# Predictions of a model fitted to DFT for possibly hypothetical materials (not simulated directly)

Ga₃CuLa₃ (space group C2/m) / ML-DFT (r2SCAN) / plasma energy ħω_p 1.96 eV